ML-DFT-r2SCAN predicts that Ca2InTaO6 [R3] has a maximum longitudinal piezoelectric strain coefficient of 11 pC/N.